Machine-learning estimates, not calculations

ML-r2SCAN+rVV10 predicts that cubic Pd(100) on top of tetragonal PdHg(111) has an ideal work of separation of 2.9 J/m².
ML-r2SCAN+rVV10 predicts that tetragonal Zr9S2(001) on top of cubic TiTc(100) has an ideal work of separation of 5.5 J/m².
ML-r2SCAN+rVV10 predicts that hexagonal KSnAs(10-10) on top of cubic RuSe2(100) has an ideal work of separation of 0.9 J/m².
ML-r2SCAN+rVV10 predicts that hexagonal LaGa2(10-12) on top of hexagonal HfB2(10-11) has an ideal work of separation of 2.3 J/m².
ML-r2SCAN+rVV10 gives cubic MgAu(111) on top of monoclinic Te2O5(100) (remark: this method failed a lab check: work of separation) an ideal work of separation of 3.3 J/m².
ML-r2SCAN+rVV10 predicts that cubic ZrRh3(110) on top of cubic YRh2(100) has an ideal work of separation of 3.9 J/m².
ML-r2SCAN+rVV10 gives cubic CsAu(110) on top of monoclinic BaBiO3(111) an ideal work of separation of 0.7 J/m².
ML-r2SCAN+rVV10 predicts that the C49-type TiSi2(001)–Pt(001) interface (remark: this method has passed no lab check, and failed one on pairs that react) has an ideal work of separation of 5.2 J/m².
ML-r2SCAN+rVV10 predicts that tetragonal Sn(101) on top of monoclinic TaSb2(10-1) has an ideal work of separation of 0.9 J/m².
ML-r2SCAN+rVV10 gives Im-3m Na(100) on Fm-3m BaS(100) (remark: this method failed a lab check: work of separation) an ideal work of separation of 0.3 J/m².
ML-r2SCAN+rVV10 gives Imm2 Cu2GeTe3(101) on I4/mcm Co2B(110) an ideal work of separation of 3 J/m².
ML-r2SCAN+rVV10 predicts that cubic NdHg(100) on top of hexagonal Ti2AlC(0001) has an ideal work of separation of 3.1 J/m².
ML-r2SCAN+rVV10 predicts that cubic TmIn3(100) on top of tetragonal Ti4O5(001) has an ideal work of separation of 2.1 J/m².
ML-r2SCAN+rVV10 gives tetragonal Ta2B(101) on top of trigonal Co2AlSi2(01-11) an ideal work of separation of 4 J/m².
ML-r2SCAN+rVV10 gives tetragonal TaO2(101) on top of cubic VRh3(110) an ideal work of separation of 3.2 J/m².
ML-r2SCAN+rVV10 gives cubic Ta(111) on top of trigonal La2O3(0001) (remark: this method failed a lab check: work of separation) an ideal work of separation of 2.1 J/m².
ML-r2SCAN+rVV10 predicts that P42/nmc ZrO2(001) on Cmmm CdUO4(010) has an ideal work of separation of 1.5 J/m².
ML-r2SCAN+rVV10 gives the TiO2-terminated BaTiO3(001)–La(111) interface (remark: this method failed a lab check: a work of adhesion's change between two substrates) an ideal work of separation of 2.9 J/m².
ML-r2SCAN+rVV10 gives Fddd TiSi2(010) on P63/mmc Ti3Al(10-10) an ideal work of separation of 3.8 J/m².
ML-r2SCAN+rVV10 gives cubic Ag(100) on top of tetragonal Th2N2Te(103) (remark: this method failed a lab check: work of separation) an ideal work of separation of 1.1 J/m².
ML-r2SCAN+rVV10 gives orthorhombic BaZnF4(110) on top of rhombohedral CaPdF6(01-12) an ideal work of separation of 0.6 J/m².
ML-r2SCAN+rVV10 predicts that rhombohedral ScCl3(0001) on top of hexagonal AlN(0001)A has an ideal work of separation of 1 J/m².
ML-r2SCAN+rVV10 gives tetragonal Zr9S2(001) on top of tetragonal V3S(110) an ideal work of separation of 3.3 J/m².
ML-r2SCAN+rVV10 gives monoclinic CuAl(10-1) on top of cubic YPt3(100) an ideal work of separation of 4.6 J/m².
ML-r2SCAN+rVV10 predicts that hexagonal Er(0001) on top of tetragonal CoSn2(100) has an ideal work of separation of 2.8 J/m².
ML-r2SCAN+rVV10 predicts that monoclinic Nb6C5(11-1) on top of cubic DyH2(111) has an ideal work of separation of 2.4 J/m².
ML-r2SCAN+rVV10 gives P63/mmc VP(10-10) on Immm Li2PdO2(001) (remark: this method failed a lab check: work of separation) an ideal work of separation of 0.4 J/m².
ML-r2SCAN+rVV10 predicts that rhombohedral RbSmS2(10-11) on top of cubic Xe(111) has an ideal work of separation of 0.1 J/m².
ML-r2SCAN+rVV10 gives the C-terminated W2C(110)–Al(111) interface (remark: this method has passed no lab check, and failed one on pairs that react) an ideal work of separation of 2.7 J/m².
ML-r2SCAN+rVV10 predicts that monoclinic Lu2WO6(001) on top of orthorhombic LiB3O5(100) has an ideal work of separation of 2.2 J/m².
ML-r2SCAN+rVV10 predicts that tetragonal CuAu(001) on top of rhombohedral NiS(11-20) has an ideal work of separation of 2.3 J/m².
ML-r2SCAN+rVV10 predicts that tetragonal Ca4As2O(101) on top of trigonal Nd2O2Se(0001) has an ideal work of separation of 0.9 J/m².